{"formula": "Zn9Ga12CoTc8", "sg": "P42/mmc", "xc": "ML-r²SCAN", "predicted bandgap [eV]": 0.00}
{"formula": "Cs2Yb3ZnAs4", "sg": "C222", "xc": "ML-r²SCAN+rVV10", "predicted bandgap [eV]": 0.00}
{"formula": "LaScPd₄", "sg": "Cmcm, No. 63", "xc": "ML-r²SCAN", "predicted bandgap [eV]": 0.00}
{"formula": "PdCr(NH₃)₄O₄", "sg": "I4₁/amd, No. 141", "xc": "ML-r²SCAN+rVV10", "predicted bandgap [eV]": 2.69}